Estimates for ideal, clean interfaces

Calculations on a Cmcm Fe$_3$Al$_2$Si$_4$(010)/Pna2$_1$ CdP$_2$(100) junction with estimated r2SCAN+rVV10 (remark: this method failed a lab check: work of separation) yield a work of separation of 1.34 J/m².
Calculations on R-3m Bi4Se3(0001) on P-6m2 ZrTe(11-20) with estimated r2SCAN+rVV10 yield a work of separation of 0.98 J/m².
With estimated r2SCAN+rVV10, we obtain for a Fm$\bar{3}$m Li$_2$Se(111)/I4$_1$/amd CaCrO$_4$(100) junction a work of separation of 0.5 J/m².
With estimated r2SCAN+rVV10, we obtain for a Fm$\bar{3}$m ZrC(100)/Fm$\bar{3}$m Rb$_2$SnCl$_6$(100) junction (remark: this method failed a lab check: work of separation) a work of separation of 0.24 J/m².
Calculations on a Pm$\bar{3}$m NbIr$_3$(100)/P4/mmm SrNb$_4$O$_6$(001) junction with estimated r2SCAN+rVV10 yield a work of separation of 1.9 J/m².
Calculations on a Pm$\bar{3}$m NiAl(111)/I4/mmm VNi$_3$(101) junction with estimated r2SCAN+rVV10 yield a work of separation of 4.66 J/m².
Calculations on a C2/m NbAs$_2$(10$\bar{1}$)/R3m InSe(0001) junction with estimated r2SCAN+rVV10 (remark: this method failed a lab check: work of separation) yield a work of separation of 0.27 J/m².
Calculations on I41/amd TbPO4(100) on I41/amd ZrSiO4(100) with estimated r2SCAN+rVV10 yield a work of separation of 2.1 J/m².
With estimated r2SCAN+rVV10, we obtain for a Cmcm ZrSi(111)/I4$_1$/amd WB(001) junction a work of separation of 3.39 J/m².
Calculations on Ta$_2$C(01$\bar{1}$2) (anti-CdI2 structure) covered by CuPd(110) with estimated r2SCAN+rVV10 (remark: this method has passed no lab check, and failed one on pairs that react) yield a work of separation of 3.83 J/m².
With estimated r2SCAN+rVV10, we obtain for a P6$_3$/mmc Zn(10$\bar{1}$0)/R$\bar{3}$m RbNdS$_2$(0001) junction (remark: this method failed a lab check: work of separation) a work of separation of 0.3 J/m².
With estimated r2SCAN+rVV10, we obtain for P-6m2 MoC(11-20) on R-3m B13C2(01-12) a work of separation of 5.03 J/m².